Estimates, from a fitted model

compound | ML-estimated longitudinal sound velocity [km s⁻¹]
Y₂Sr₂S₅ 5.1
Dy₂P₂I₇ 2.37
YSbC 4.73
AlCr₃CN (P6₃/mmc) 7.8
La₃Ga₅O₁₂ (lanthanum gallium garnet) 5.9
YCO₃ 6.7
Si₀.₉₄Sn₀.₀₆Fe₄S₈ 5.3
ScNbFe 5.3
Ni₃Dy₂Ge₃O₁₂ 6.2
BaFe₁.₉Co₀.₁As₂ 4.36
Zn₂Si₂GeH₂O₉ 5.9
Ca₃Sc₁.₅Al₀.₅Si₃O₁₂ 8.2
ZrTiFe 5.1
CuCdGaSe₃ (F4̄3m) 4.05
Cu₂MgZr₂ (P4₂/mnm) 4.78
Mn₁.₀₇₁Ag₀.₀₂Mg₀.₀₀₄₅Zn₀.₀₀₄₅Te 3.58
Rh₂TeO₆ 6.7
EuBaSb₂ 3.11
LiCa₃.₀₈Ba₀.₉₂B₃O₉ (Ama2) 6.3
SrZnBi₂ 2.94
Y3AlSN 6.2